Estimates for ideal, clean interfaces

Ru (10-10) (P63/mmc) covered by NiGe (001) (Pnma) / surrogate r2SCAN+rVV10 / work of separation per unit area: 3.7 J/m²
TiAlN2 (001) (P4/mmm) [rock salt (100)] covered by Hf2Ge (101) (I4/mcm) / surrogate r2SCAN+rVV10 / work of separation per unit area: 2 J/m²
CuBSe2 (103) (I-42d) covered by Ti3SiC2 (0001) (P63/mmc) / surrogate r2SCAN+rVV10 (remark: this method failed a lab check: work of separation) / work of separation per unit area: 3.1 J/m²
SrS (100) (Fm-3m) covered by ZrCoBi (110) (F-43m) / surrogate r2SCAN+rVV10 / work of separation per unit area: 0.9 J/m²
P6/mmm LaZn5(0001) on P42/mnm MgH2(101) / surrogate r2SCAN+rVV10 (remark: this method failed a lab check: work of separation) / work of separation per unit area: 1.2 J/m²
BaNb2O6 (021) (C2221) covered by LaPt2 (100) (Fd-3m) / surrogate r2SCAN+rVV10 (remark: this method failed a lab check: work of separation) / work of separation per unit area: 1.5 J/m²
YbSi2 (11-20) (P6/mmm) covered by Pt2Si (101) (I4/mmm) / surrogate r2SCAN+rVV10 / work of separation per unit area: 2.7 J/m²
BiOCl (001) (P4/nmm) covered by NiSi2 (111) (Fm-3m) / surrogate r2SCAN+rVV10 (remark: this method failed a lab check: work of separation) / work of separation per unit area: 0.3 J/m²
Zr (0001)/Sr-terminated orthorhombic perovskite-type SrHfO3 (101) stack / surrogate r2SCAN+rVV10 (remark: this method failed a lab check: a work of adhesion's change between two substrates) / interface separation energy: 1.6 J/m²
FeSi (110) (P213) covered by Ir (110) (Fm-3m) / surrogate r2SCAN+rVV10 (remark: this method failed a lab check: work of separation) / work of separation per unit area: 5 J/m²
P63/mmc Hf(0001) on I-4 Ni3P(101) / surrogate r2SCAN+rVV10 / work of separation per unit area: 4.7 J/m²
NdS (100) (Fm-3m) covered by TiC (100) (Fm-3m) / surrogate r2SCAN+rVV10 / work of separation per unit area: 1.3 J/m²